Estimates for ideal, clean interfaces

formula; method; remark; interface separation energy [J/m²]
cubic LaMg₃(110) grown on orthorhombic MgTe₂O₅(001); ML-estimated r2SCAN+rVV10; this method failed a lab check: work of separation; 3.63
cubic NbIr₃(110) grown on monoclinic In₆S₇(100); ML-estimated r2SCAN+rVV10; this method failed a lab check: work of separation; 2.88
cubic BAs(111)A grown on cubic CaF₂(111); ML-estimated r2SCAN+rVV10; -; 0.36
cubic ThP(100) grown on orthorhombic Sb₂S₃(100); ML-estimated r2SCAN+rVV10; this method failed a lab check: work of separation; 0.98